Estimates, from a fitted model

Columns: ML-estimated Debye temperature [kelvins]; ML-estimated energy of formation [eV/atom]; ML-estimated thermal conductivity [W/(m K)]
RuH: 523, 0.05, 56
CaSi2P2: 477, -0.66, 9.5
CaAgPt4: 265, -0.46, 27.8
TiRhSn (Ima2, orthorhombic): 301, -0.68, 3.69
Mg4La2Ir3: 221, -0.51, 13.9
Re5.6Pt1.4Nb3: 316, -0.23, 10.4
AlV5O3: 549, -1.63, 6.1
Pd0.6Au0.4: 228, -0.07, 79
Ti6FeSb2: 370, -0.49, 9.6
NdSiHg (Pnma, orthorhombic): 257, -0.64, 6.0
Ta0.94Zr0.06 (Im-3m, cubic): 259, -0.03, 40.3
LiV3P3NO18: 435, -2.16, 2.18
NbB2Rh2: 400, -0.60, 15.8
Al15GeMo3Ir: 456, -0.34, 4.07
Nb0.6Pd0.2CoSb: 323, -0.32, 4.38
Nb7Co3Si8: 559, -0.67, 10.1